# Machine-learning estimates for real and hypothetical materials (not first-principles results)

compound; symmetry; method; surface energy [J/m²]
LiRu9 (01-11); P-3m1; ML-r²SCAN; 2.43